We used a machine-learned model to estimate what the named method would give for every value below; these are not calculations or measurements. Some random noise has been added.

Applied to the vacancy-centred TeAlV cluster in Si (Fd-3m), ML-predicted HSE06 gives the total complex binding energy (summed formation energies of the neutral constituents minus that of the neutral cluster) as about 4.3 eV.
According to ML-predicted HSE06, the binding energy (energy released when two neutral defects form a neutral pair) for a single Co interstitial and substitutional Pd side by side in silicon equals about 1.73 eV.
Q: What is the ML-predicted HSE06 interstitial trapping energy (energy before capture minus energy after, neutral charge states throughout) for one S atom in an interstitial position bound to a dopant-vacancy complex of composition SnV in silicon? A: 4.4 eV.
ML-predicted HSE06 puts the sequential binding energy (energy with which the preformed neutral cluster holds one further neutral interstitial) for an interstitial W atom held at the vacancy-dopant cluster SV in Si at 2.50 eV.
